Machine-learning estimates, not calculations

At the ML-predicted HSE06 hybrid DFT level, migration of the P interstitial in ordered zinc-blende SiGe (F-43m, No. 216) (charge state 0) shows a migration barrier of 0.71 eV.
According to surrogate HSE06 hybrid DFT, the As–Fe complex (AsN–FeAl) in wurtzite AlN (P6<sub>3</sub>mc, No. 186) has a binding energy (positive if bound) for E<sub>F</sub> = E<sub>v</sub> + E<sub>g</sub>/2 of 0.54 eV.
According to surrogate HSE06 hybrid DFT, the Se–Cu complex (Se<sub>O</sub>–Cu<sub>i</sub>) in alpha-Al<sub>2</sub>O<sub>3</sub> (R-3c, No. 167) has a binding energy (positive if bound) for Se<sub>O</sub><sup>×</sup> + Cu<sub>i</sub>′ → (Se<sub>O</sub>-Cu<sub>i</sub>)′ of 0.88 eV.
According to surrogate HSE06 hybrid DFT, Sn on Si's site next to Sr on Si's site in beta-Si3N4 (P63/m) (remark: shallow levels aren't counted) has an acceptor level (0/-1) above E<sub>v</sub> of 1.75 eV.
According to ML-HSE06 hybrid DFT, the Sc–Y complex (ScGa–YGa) in alpha-GaN has a binding energy (positive if bound) for E<sub>F</sub> = E<sub>v</sub> + E<sub>g</sub>/2 of 0 eV.
According to estimated r2SCAN meta-GGA, Cl migration by the vacancy mechanism in BN (F-43m) (zinc-blende, on N's site, paired with a vacancy of N, charge +3) has a migration barrier of 6.79 eV.
According to ML-predicted HSE06 hybrid DFT, Ge on Si's site next to Zn on Hf's site in HfSiO4 (I41/amd) has a binding energy (positive if bound) for Ge<sub>Si</sub><sup>×</sup> + Zn<sub>Hf</sub>′ → (Ge<sub>Si</sub>-Zn<sub>Hf</sub>)′ of 0.3 eV.
At the ML-predicted HSE06 hybrid DFT level, Te on O's site next to interstitial Cr in HfO2 (Pca21) shows a binding energy (positive if bound) for neutral pair from neutral constituents of 0.73 eV.
According to surrogate HSE06 hybrid DFT, the Si–Ta complex (SiGa–TaGa) in beta-Ga<sub>2</sub>O<sub>3</sub> (remark: shallow levels aren't counted) has a triple donor level (+3/+2) above E<sub>v</sub> of 3.09 eV.
According to ML-HSE06 hybrid DFT, the Ca–Cu complex (Ca<sub>In</sub>–Cu<sub>i</sub>) in cubic In<sub>2</sub>O<sub>3</sub> has a binding energy (positive if bound) for Ca<sub>In</sub>′ + Cu<sub>i</sub><sup>•</sup> → (Ca<sub>In</sub>-Cu<sub>i</sub>)<sup>×</sup> of 0.77 eV.
According to ML-estimated r2SCAN meta-GGA, migration of the Ru interstitial in 4H-SiC (P6<sub>3</sub>mc, No. 186) (charge state +1) has a migration barrier of 1.98 eV.
At the ML-predicted HSE06 hybrid DFT level, B on In's site next to Hf on In's site in zinc-blende InP (F-43m) shows a binding energy (positive if bound) for neutral pair from neutral constituents of -0.01 eV.
At the estimated r2SCAN meta-GGA level, S migration by the interstitial mechanism in BeO (P63mc) (wurtzite, charge 0) shows a migration barrier of 1.4 eV.
According to estimated HSE06 hybrid DFT, the Fe–Mn complex (Fe<sub>Sn</sub>–Mn<sub>i</sub>) in alpha-SnO has a binding energy (positive if bound) for Fe<sub>Sn</sub><sup>•</sup> + Mn<sub>i</sub><sup>••</sup> → (Fe<sub>Sn</sub>-Mn<sub>i</sub>)<sup>•••</sup> of 0.23 eV.
According to ML-estimated r2SCAN meta-GGA, migration of the Sb interstitial in rhombohedral LiTaO<sub>3</sub> (R3c, No. 161) (charge state -1) has a migration barrier of 0.74 eV.
According to ML-predicted HSE06 hybrid DFT, the Al–Sr complex (AlZn–SrZn) in wurtzite ZnO (P6<sub>3</sub>mc, No. 186) has a binding energy (positive if bound) for Al<sub>Zn</sub><sup>•</sup> + Sr<sub>Zn</sub><sup>×</sup> → (Al<sub>Zn</sub>-Sr<sub>Zn</sub>)<sup>•</sup> of 0.07 eV.
According to ML-estimated r2SCAN meta-GGA, N migration by the interstitial mechanism in LaAlO3 (R-3c) (rhombohedral, charge +3) has a migration barrier of 0.92 eV.
According to estimated HSE06 hybrid DFT, the Pt–Ti complex (PtSi–TiSi) in Si-I has a binding energy (positive if bound) for Pt<sub>Si</sub><sup>•</sup> + Ti<sub>Si</sub><sup>×</sup> → (Pt<sub>Si</sub>-Ti<sub>Si</sub>)<sup>•</sup> of 0.51 eV.
According to ML-HSE06 hybrid DFT, migration of the Cr interstitial in zinc-blende CdTe (F-43m, No. 216) (charge state +2) has a migration barrier of 0.64 eV.
At the ML-predicted r2SCAN meta-GGA level, Ta-vacancy-assisted migration of Ta-site Ag in rock-salt TaC (Fm-3m, No. 225) shows a migration barrier of 4.33 eV.
According to ML-HSE06 hybrid DFT, the As–Na complex (As<sub>B</sub>–Na<sub>i</sub>) in cubic BAs (remark: shallow levels aren't counted) has a triple donor level (+3/+2) above E<sub>v</sub> of 0.2 eV.
At the surrogate HSE06 hybrid DFT level, the Cl–Ni complex (Cl<sub>i</sub>–Ni<sub>i</sub>) in CuAu-type InGaAs<sub>2</sub> (ordered alloy) shows a binding energy (positive if bound) for neutral pair from neutral constituents of 0.5 eV.
At the ML-HSE06 hybrid DFT level, Mo on Sc's site next to a vacancy of O in cubic Sc2O3 (Ia-3) (remark: shallow levels aren't counted) shows a donor level (+1/0) above E<sub>v</sub> of 4.21 eV.
At the ML-estimated HSE06 hybrid DFT level, the Be–Cl complex (BeGa–ClAs) in cubic GaAs shows a binding energy (positive if bound) for neutral pair from neutral constituents of 1.67 eV.
At the ML-estimated HSE06 hybrid DFT level, the Sc–Sn complex (ScW–SnW) in 2H-WS<sub>2</sub> (remark: shallow levels aren't counted) shows a transition level (-3/-4) above E<sub>v</sub> of 1.48 eV.
According to estimated r2SCAN meta-GGA, Ti-vacancy-assisted migration of Ti-site W in rock-salt TiC (Fm-3m, No. 225) has a migration barrier of 5.5 eV.
At the ML-estimated r2SCAN meta-GGA level, migration of the I interstitial in ordered ferroelectric HfZrO<sub>4</sub> (Pc, No. 7) (charge state -1) shows a migration barrier of 1.13 eV.
According to estimated HSE06 hybrid DFT, Mo on Zn's site next to interstitial Li in zinc-blende ZnS (F-43m) (remark: shallow levels aren't counted) has a triple donor level (+3/+2) below E<sub>c</sub> of 2.82 eV.
According to surrogate r2SCAN meta-GGA, Ni migration by the interstitial mechanism in AlAs (F-43m) (zinc-blende, charge +1) has a migration barrier of 0.32 eV.
At the surrogate HSE06 hybrid DFT level, the Mg–Sr complex (MgZr–SrZr) in tetragonal ZrSiO<sub>4</sub> (I4<sub>1</sub>/amd, No. 141) (remark: shallow levels aren't counted) shows a transition level (-3/-4) above E<sub>v</sub> of 2.2 eV.
According to ML-predicted HSE06 hybrid DFT, Br on O's site next to Sn on Zn's site in InGaZnO4 (P2/m) (an ordered alloy) has a binding energy (positive if bound) for neutral pair from neutral constituents of -0.38 eV.
According to ML-predicted HSE06 hybrid DFT, the Ca–Si complex (CaTi–SiTi) in tetragonal SrTiO<sub>3</sub> (I4/mcm, No. 140) has a binding energy (positive if bound) for Ca<sub>Ti</sub>′′ + Si<sub>Ti</sub><sup>×</sup> → (Ca<sub>Ti</sub>-Si<sub>Ti</sub>)′′ of 0.08 eV.